Approximate values from a learned model for possibly hypothetical materials (not calculations)

| Formula | Space group | Method | Remark | Result |
|---|---|---|---|---|
| KSmS₂ (10-14) (R-3m) with a SiGe (110) (F-43m) overlayer | - | ML-r²SCAN+rVV10 with HSE06 band edges | 4f levels left out | VBO (SiGe relative to KSmS₂) 1.94 eV |
| Pu₄Cu₄Si₃AsSe₁₂ | R3 | ML-HSE06 | - | predicted energy gap 1.23 eV |
| melt-quenched amorphous W-Ge-Sr-O (cation ratio W:Ge:Sr = 57:22:21) | - | ML-r²SCAN+rVV10 | a learned potential made the glass | formation energy relative to the pure elements -2.36 eV per atom |
| Ce₄AmTe₂OsO₁₆ | P4₂/mnm | ML-r2SCAN | - | G 66 GPa |